Estimates from a network trained on simulations for real and hypothetical materials (not simulated directly).

compound	space group	theory	absorptive part of the interband relative permittivity at 1.25 eV
Mg2PbAs2	P4/mbm	ML-r2SCAN+rVV10	11.0
Ca2IrPdGe4	#38	ML-r2SCAN	18.9
Y2AgRu5B2	#127	ML-r2SCAN	31.7
Mg2Pd5Zn5	#12	ML-r2SCAN	20.2
Nb12Al3AgIr2	#189	ML-r2SCAN	42.9
Ge2P3PdRh3F3	P4/nmm	ML-r2SCAN	12.0
Si2ZnCu	#38	ML-r2SCAN	11.9
Ti3Rh2Cd	#123	ML-r2SCAN	29.9
Y10In7GaPt4	#2	ML-r2SCAN	28.9
La3CBi	#221	ML-r2SCAN	13.1
LaRuRhPt2	#22	ML-r2SCAN	43.4
ZrZnIn	#156	ML-r2SCAN	23.9
CuGaSn	R32	ML-r2SCAN	55.3
Ba3Mg2Sn	#123	ML-r2SCAN	16.9
Y3HoTlAs3	Ama2	ML-r2SCAN	12.4
TmMnGe	#189	ML-r2SCAN	21.1
RhSc6S4	#63	ML-r2SCAN	23.4
Ca2Au3P	#25	ML-r2SCAN	8.5
Ca4Ge3S	#1	ML-r2SCAN	5.17
Zr3RuAu2Al3	#189	ML-r2SCAN	27.0
Ca2Au3Ga5	#72	ML-r2SCAN	25.4
Mo3Pd4Ga	P4/mmm	ML-r2SCAN	45.0
LaAu10Ga2	#127	ML-r2SCAN	35.9
SrMg2Al8Ga16Pt6	C2/m	ML-r2SCAN	39.5